# Approximate values from a learned model for real and hypothetical materials (not calculations)

[ML-RPBE] Y₆Ti₆Ag₃Ru₃C₄Se₂ (111̄) surface (Cm): RPBE E_ad(CO) = -2.2 eV